Estimates, from a fitted model

Columns: ML-estimated band gap [electronvolts]; ML-estimated formation energy [eV/atom]; ML-estimated average atomic volume [Å³ per atom]; ML-estimated bulk modulus [GPa]
barium titanium nitride (BaTiN2): 1.6 -1.48 16.19 100
Pbcm Na2LiNdB2O6: 5.6 -2.79 11.54 78
Zn0.97Hg0.03Te: 2.0 -0.58 28.2 49
I4/mmm Cu2Ni3Br2O4: 1.7 -0.96 14.33 53
Pn-3m Mg0.4Zn1.52O0.99Nb0.09: 2.2 -1.39 13.39 100
P21/c As1.99P0.01O3: 3.9 -1.36 15.88 19
K2CrTeO6: 2.0 -1.87 12.88 100
GdLu3S5.76O0.24: 2.3 -2.36 22.0 80
potassium silver scandium oxide (K0.98Ag0.02ScO2) (Pbca): 5.1 -3.05 14.33 90
europium terbium silver sulfide (EuTbAgS3) (Cmcm): 1.9 -1.86 22.9 58
RbGeFe3O7: 2.3 -1.82 13.81 90
C2/c K3Y0.9Nd0.1As2S8: 2.3 -1.06 27.4 19
aluminum silver telluride (Al5AgTe8): 1.9 -0.56 30.6 34
BiAlO2.94S0.06: 3.5 -2.32 12.11 120
Cs2HgBi0.74Sb0.26Br6: 2.1 -1.24 37.9 20
barium zirconium telluride (Ba2ZrTe4): 0.47 -1.59 36.5 38
potassium cadmium chloride (K2CdCl4): 5.1 -1.91 28.9 19
P63mc CdAs0.01Se0.99: 1.7 -0.73 28.1 53
lithium aluminum antimonide (Li3AlSb2): 1.3 -0.56 21.5 36
Ag2P2CuO7: 2.4 -1.69 12.35 60
KLaTeSe: 2.7 -1.85 34.9 31
IOF3: 4.4 -1.22 15.59 16
cesium potassium gold sulfide (Cs0.2K3.8Au6S5): 2.6 -0.66 26.9 17
Eu0.9Zn0.1Sb4O7: 2.0 -1.84 17.24 44